Neural-network predictions for real and hypothetical materials (not calculations):

When the (010) surface plane of Zn12Ge5SiO24 [P1, #1] (from the bulk band edges) is calculated with ML-r2SCAN, the valence band maximum below the vacuum level is 7.5 eV.
We ran ML-r2SCAN on Nb9In4C6 [P63/mmc, #194] and found that its formation enthalpy is -0.6 eV per atom.